Machine-learning estimates, not calculations

ML-predicted r2SCAN+rVV10 predicts that Al(001) on Ta2B(101) (CuAl2 structure) (remark: this method has passed no lab check, and failed one on pairs that react) has a work of separation of 4.05 J/m².
ML-predicted r2SCAN+rVV10 gives Co2Si(001) (Pnma) deposited on YAg(100) (Pm-3m) a work of separation of 4.03 J/m².
ML-predicted r2SCAN+rVV10 predicts that Fm-3m Au(100) on Fd-3m LiZn(100) has a work of separation of 2.45 J/m².
ML-predicted r2SCAN+rVV10 gives Be(0001) (P63/mmc) deposited on ZrPtGe(100) (Pnma) a work of separation of 3.47 J/m².
ML-predicted r2SCAN+rVV10 predicts that CoPt(101) (P4/mmm) deposited on MnAs(10-10) (P63/mmc) has a work of separation of 2.4 J/m².
ML-predicted r2SCAN+rVV10 predicts that Nb3B2(111) (P4/mbm) deposited on LaCu2(10-10) (P6/mmm) has a work of separation of 3.47 J/m².
ML-predicted r2SCAN+rVV10 predicts that Ta2C(01-11) (P-3m1) deposited on Fe(100) (Im-3m) has a work of separation of 4.03 J/m².
ML-predicted r2SCAN+rVV10 predicts that Pt3Si(11-1) (C2/m) deposited on PrCd(110) (Pm-3m) has a work of separation of 3.28 J/m².
ML-predicted r2SCAN+rVV10 gives I4/m Ba2CaWO6(110) on P3121 BaZnO2(01-12) a work of separation of 1.37 J/m².
ML-predicted r2SCAN+rVV10 predicts that the interface between Au(111) and Ca-terminated CaZrO3(010) (orthorhombic perovskite type) (remark: this method failed a lab check: a work of adhesion's change between two substrates) has a work of separation of 0.96 J/m².
ML-predicted r2SCAN+rVV10 predicts that I4/mmm Bi2O2Se(101) on P63/mmc ScAl3C3(0001) has a work of separation of 2.02 J/m².
ML-predicted r2SCAN+rVV10 gives TiRu(111) (Pm-3m) deposited on CeO2(111) (Fm-3m) (remark: this method failed a lab check: work of separation) a work of separation of 2.51 J/m².